MgLi₂Si (P-43m), B_{Si} center by ML-HSE06 (remark: further charges may be stable) => transition level below conduction band (0/-1) 0.47 eV